Estimated by a model fitted to DFT

Crystal & Space group & Case & Theory & Remark & Result \\
\hline
monoclinic hafnia & - & rhenium–silicon complex ($\mathrm{Re_{Hf}}$–$\mathrm{Si_{Hf}}$) & ML-predicted HSE06 & shallow levels aren't counted & transition level above valence band (+1/0) 3.86 eV \\
monoclinic zirconium dioxide & - & carbon–indium complex ($\mathrm{C_{O}}$–$\mathrm{In_{Zr}}$) & ML-predicted HSE06 & - & binding energy (positive if they attract) (C_O(-2) + In_Zr(-1) → C_O–In_Zr(-3)) -0.18 eV \\
α-Al2O3 & R-3c & Y on Al's site next to interstitial Li & surrogate HSE06 & - & binding energy (positive if they attract) (between neutral defects) 0.52 eV \\
4H-silicon carbide & - & hydrogen–lithium complex ($\mathrm{H_{i}}$–$\mathrm{Li_{i}}$) & ML-HSE06 & shallow levels aren't counted & transition level above valence band (+2/0) 1.22 eV \\
wurtzite gallium nitride & - & sodium–tantalum complex ($\mathrm{Na_{Ga}}$–$\mathrm{Ta_{Ga}}$) & surrogate HSE06 & - & binding energy (positive if they attract) (Na_Ga(-2) + Ta_Ga(+2) → Na_Ga–Ta_Ga(0)) 2.08 eV \\
TiO2 & P42/mnm & Sb migration by the interstitial mechanism, rutile, charge +3 & ML-r²SCAN & - & migration barrier 1.53 eV \\
alpha-quartz SiO2 & P3221 & Ag on Si's site next to Li on Si's site & estimated HSE06 & shallow levels aren't counted & transition level above valence band (-4/-5) 5.21 eV \\
zincblende zinc selenide & - & germanium–carbon complex ($\mathrm{Ge_{Zn}}$–$\mathrm{C_{i}}$) & ML-HSE06 & shallow levels aren't counted & transition level above valence band (+2/+1) 0.86 eV \\
zincblende gallium arsenide & - & indium–titanium complex ($\mathrm{In_{Ga}}$–$\mathrm{Ti_{Ga}}$) & ML-estimated HSE06 & shallow levels aren't counted & transition level above valence band (+1/0) 0.68 eV \\
titanium nitride (TiN) & Fm$\bar{3}$m & diffusion of nitrogen-site palladium via nitrogen vacancies, rock-salt & ML-predicted r²SCAN & - & migration barrier 3.24 eV \\
wurtzite zinc oxide & P6$_{3}$mc & titanium–lithium complex ($\mathrm{Ti_{Zn}}$–$\mathrm{Li_{i}}$) & ML-HSE06 & - & binding energy (positive if they attract) (Fermi level at mid-gap) -0.97 eV \\
MgO & Fm-3m & Mn migration by the interstitial mechanism, rock-salt, charge +3 & ML-r²SCAN & - & migration barrier 0.96 eV \\
bixbyite indium(III) oxide & Ia$\bar{3}$ & molybdenum–selenium complex ($\mathrm{Mo_{In}}$–$\mathrm{Se_{O}}$) & surrogate HSE06 & - & binding energy (positive if they attract) (Mo_In(+1) + Se_O(0) → Mo_In–Se_O(+1)) 0.36 eV \\
CaF2 & Fm-3m & As migration by the vacancy mechanism, fluorite-type, on F's site, paired with a vacancy of F, charge -1 & estimated r²SCAN & - & migration barrier 2.14 eV \\
tetragonal germania & - & silver–gallium complex ($\mathrm{Ag_{Ge}}$–$\mathrm{Ga_{Ge}}$) & surrogate HSE06 & - & binding energy (positive if they attract) (Ag_Ge(-1) + Ga_Ge(-1) → Ag_Ge–Ga_Ge(-2)) -0.13 eV \\
IGZO (InGaZnO$_{4}$) & P2/m & lanthanum–chromium complex ($\mathrm{La_{In}}$–$\mathrm{Cr_{i}}$), atomically ordered alloy & ML-estimated HSE06 & shallow levels aren't counted & transition level below conduction band (+3/+2) 1.73 eV \\
YAG (Y$_{3}$Al$_{5}$O$_{12}$) & Ia$\bar{3}$d & germanium diffusing interstitially, garnet, 2+ charge state & ML-estimated HSE06 & - & migration barrier 1.01 eV \\
β-gallium(III) oxide & C2/m & cadmium–tungsten complex ($\mathrm{Cd_{Ga}}$–$\mathrm{W_{Ga}}$) & ML-HSE06 & shallow levels aren't counted & transition level above valence band (+2/+1) 2.19 eV \\
CdTe & F-43m & Y migration by the vacancy mechanism, zinc-blende, on Cd's site, paired with a vacancy of Cd, charge -1 & ML-estimated HSE06 & - & migration barrier 1.28 eV \\
cubic yttria & Ia$\bar{3}$ & zinc–zinc complex ($\mathrm{Zn_{Y}}$–$\mathrm{Zn_{Y}}$) & ML-HSE06 & shallow levels aren't counted & transition level above valence band (-1/-2) 1.59 eV \\
boron nitride (BN) & F$\bar{4}$3m & phosphorus–hydrogen complex ($\mathrm{P_{N}}$–$\mathrm{H_{i}}$) & ML-estimated HSE06 & shallow levels aren't counted & transition level above valence band (+1/-1) 4.08 eV \\
alpha-tin monoxide & P4/nmm & phosphorus–vacancy complex ($\mathrm{P_{Sn}}$–$\mathrm{V_{Sn}}$) & estimated HSE06 & - & binding energy (positive if they attract) (P_Sn(+1) + v_Sn(-2) → P_Sn–v_Sn(-1)) 0.79 eV \\
diamond (carbon) & - & beryllium–nitrogen complex ($\mathrm{Be_{C}}$–$\mathrm{N_{i}}$) & surrogate HSE06 & - & binding energy (positive if they attract) (Be_C(+1) + N_i(+1) → Be_C–N_i(+2)) 5.42 eV \\
rhombohedral perovskite LAO & - & tantalum–iron complex ($\mathrm{Ta_{Al}}$–$\mathrm{Fe_{i}}$) & ML-HSE06 & - & binding energy (positive if they attract) (Fermi level at the conduction band's bottom) 0.63 eV \\